In place of calculations or measurements, all entries below give a machine-learned model's estimate of what the named method would yield. Some random noise has been added.

For the binding energy (positive if they attract) (between neutral defects) for the (Ag_W–Bi_Se) defect complex in 2H-WSe₂, the ML-HSE06 hybrid DFT value is 0.73 eV.
[ML-HSE06 hybrid DFT] The binding energy of the complex (positive = bound) for neutral pair from neutral constituents for a vacancy–Cr defect pair (V(F)–Cr(Ca)) in calcium fluoride (Fm-3m, cubic) is -0.42 eV.
In ML-HSE06 hybrid DFT, the binding energy (positive if they attract) (between neutral defects) associated with Bi on Si's site next to Mn on Si's site in 3C-SiC (F-43m) is 1.9 eV.
In ML-HSE06 hybrid DFT, the binding energy (positive if they attract) (between neutral defects) associated with the Co interstitial adjacent to an O interstitial in bixbyite indium oxide is 3.4 eV.
For C on O's site next to Pd on Al's site in theta-Al2O3 (C2/m), the binding energy (energy released on pairing) for neutral pair from neutral constituents expected from ML-HSE06 hybrid DFT is 0.54 eV.
The ML-HSE06 hybrid DFT functional places the association energy (positive means attraction) for neutral pair from neutral constituents for Co on B's site next to interstitial Nb in BN (F-43m) at 4.54 eV.
The binding energy (neutral pair from neutral constituents, positive means attraction) obtained with ML-HSE06 hybrid DFT for a defect pair of a silicon-on-arsenic substitution and interstitial cobalt (Si_As–Co_i) in zinc-blende AlAs is about 2.0 eV.
Method: ML-HSE06 hybrid DFT; property: binding energy E_b (energy released on pairing) for neutral pair from neutral constituents; structure: Cr on Sc's site next to interstitial Co in cubic Sc2O3 (Ia-3); value: 1.7 eV.
The predicted complex binding energy (neutral pair from neutral constituents, isolated defects minus complex) for the (V_Zr + Li_i) complex in hafnium zirconate (HfZrO4) (No. 7, chemically ordered alloy), using ML-HSE06 hybrid DFT, is 6.1 eV.
In this work, the binding energy (positive if they attract) (between neutral defects) for H incorporated on the O sublattice adjacent to interstitial Pd in α-quartz germania at the ML-HSE06 hybrid DFT level is 4.0 eV.
Within the ML-HSE06 hybrid DFT approximation, the E_bind (neutral defects, > 0 is attractive) for the Ru_i–H_As pair in cubic BAs (#216) takes the value about 4.3 eV.
For the Zn–Mg complex (Zn_C–Mg_C) in cubic diamond (C), the binding energy (positive if they attract) (between neutral defects) expected from ML-HSE06 hybrid DFT is 3.8 eV.
ML-HSE06 hybrid DFT binding energy (positive if they attract) (between neutral defects) for the aluminum-zirconium pair (Alᵢ–Zrᵢ) in cubic BAs (F-43m, cubic): 1.2 eV.
At the ML-HSE06 hybrid DFT level, the pair stabilization energy (energy saved by combining two neutral defects into a neutral complex) for one copper atom in place of a host W atom with an adsorbed chlorine atom as its nearest neighbour in WS2 monolayer is 1.79 eV.
